Machine-learning estimates, not calculations

ZrB2(11-20)/BaI2(001) stack; surrogate r²SCAN+rVV10 (remark: this method failed a lab check: work of separation); work of separation: 0.77 J/m²
KHgF3(100)/cubic GaN(110) stack; surrogate r²SCAN+rVV10; work of separation: 2.7 J/m²
tetragonal GeO2(110)/Mg3NF3(100) stack; surrogate r²SCAN+rVV10; work of separation: 1.03 J/m²
P-31c Ti3O(10-10) on P4/mmm CoPt(101); surrogate r²SCAN+rVV10; work of separation: 4.2 J/m²
NbTe2(10-1)/SrSn(010) stack; surrogate r²SCAN+rVV10; work of separation: 0.71 J/m²
YB2(11-20)/CaWO4(001) stack; surrogate r²SCAN+rVV10 (remark: this method failed a lab check: work of separation); work of separation: 1.32 J/m²
AgScO2(11-20)/NaScO2(10-11) stack; surrogate r²SCAN+rVV10; work of separation: 1.89 J/m²
Ag(111) on LiCl(001) (rock salt structure); surrogate r²SCAN+rVV10 (remark: this method failed a lab check: a work of adhesion's change between two substrates); work of separation: 0.37 J/m²
Fm-3m Au(100) on Ia-3d Y3Al5O12(110); surrogate r²SCAN+rVV10 (remark: this method failed a lab check: work of separation); work of separation: 1.2 J/m²
YAg(110)/YNiSb(110) stack; surrogate r²SCAN+rVV10 (remark: this method failed a lab check: work of separation); work of separation: 2.18 J/m²
Al3Sc(111) on top of B-terminated MoB2(0001) (rhombohedral MoB2 type); surrogate r²SCAN+rVV10 (remark: this method has passed no lab check, and failed one on pairs that react); work of separation: 3.02 J/m²
Co2Si(001)/AgScO2(01-12) stack; surrogate r²SCAN+rVV10 (remark: this method failed a lab check: work of separation); work of separation: 1.48 J/m²